Estimates from a network trained on simulations for known or invented materials

Calculations on the (010) surface of CsPmZnTe3 [#63] (from the bulk band edges) with ML-HSE06 (remark: 4f levels left out) yield a valence band maximum below the vacuum level of 3.20 eV.

With ML-r2SCAN, we obtain for a-SiTaAlOx (Si:Ta:Al = 43:29:28) (remark: a learned potential made the glass) an estimated band gap including tail states of 3.76 eV.

Calculations on NiAl(110)/ML PtSe2 with ML-r2SCAN+rVV10 with HSE06 band edges (remark: this method failed a lab check) yield a Schottky barrier Φn of 1.02 eV.

With ML-r2SCAN, we obtain for Mg5Pd5Sb [#25] a B0 of 96 GPa.

With ML-r2SCAN, we obtain for BaCu2Al9 [I41/amd] a shear modulus of elasticity of 36.1 GPa.

Calculations on Fr6Na2CaO10 [Imm2] with ML-r2SCAN+rVV10 yield an electron effective mass of 0.74 m0.

Calculations on Rh(001) on OsB2(210) (ruthenium diboride structure) with ML-r2SCAN+rVV10 (remark: this method failed a lab check) yield an ideal work of separation of 4.38 J/m².

With ML-r2SCAN, we obtain for CdSe(0001) covered by Ni an interfacial energy of 1.16 J/m².

With ML-r2SCAN, we obtain for a-Si-Al-Sr-O-N (cation ratio Si:Al:Sr = 65:30:5, N/(N+O) = 0.21) (remark: a learned potential made the glass) an E_form of -2.54 eV/atom.

With ML-r2SCAN+rVV10 with HSE06 band edges, we obtain for I41md NbP(001) on R3m KNO3(11-20) (remark: this method failed a lab check) a Schottky barrier Φn of 0.97 eV.

Calculations on the (110) surface of Ti3Pt4Bi2Sb2 [#121] (from the bulk band edges) with ML-HSE06 yield a valence band maximum below the vacuum level of 4.59 eV.

Calculations on NaGaO2 [#14] with ML-PBEsol yield a B0 of 63 GPa.

Calculations on SrYAlS4 [#11] with ML-r2SCAN yield a hole eff. mass of 0.78 m0.

Calculations on Fe4V3Rh [P4/mmm] with ML-r2SCAN yield a ħω_p of 3.87 eV.

Calculations on VGe2 on ZnTe(001) with ML-r2SCAN yield an interfacial energy of 1.15 J/m².

Calculations on amorphous Sb54Ge29W17 oxide with ML-r2SCAN+rVV10 (remark: a learned potential made the glass) yield an elastic modulus of 60 GPa.

Calculations on SrAl2Sb2O7 [#148] with ML-r2SCAN yield a shear modulus of elasticity of 27.7 GPa.

Calculations on an amorphous SiO2/HfO2 stack with an oxide layer whose cations are 75% aluminum and 25% vanadium with ML-r2SCAN (remark: a learned potential made the glass; this method failed a lab check; the HfO2 is largely crystalline) yield a threshold-voltage change (ΔVTH) of 0.123 V.

Calculations on amorphous Fe–Al–B alloy (75 at.% Fe, 16 at.% Al and 9 at.% B) with ML-r2SCAN (remark: a learned potential made the glass) yield an E_form of 0.00 eV/atom.

Calculations on the (001) surface of SrCa2Au [Pnma] with ML-r2SCAN yield an E_vac − EF of 2.64 eV.

With ML-r2SCAN, we obtain for SrZr3In3Pt11 [Imma] a heat of formation of -0.89 eV/atom.

With ML-r2SCAN, we obtain for Ge(001) covered by Zr3Co an interfacial energy of -0.74 J/m².

Calculations on Sc5Rh4Cu [#123] with ML-r2SCAN yield an estimated Eg of 0.00 eV.

With ML-r2SCAN+rVV10 with HSE06 band edges, we obtain for Fe(110) on BeO(11−20) (wurtzite structure) a Schottky barrier Φn of 4.96 eV.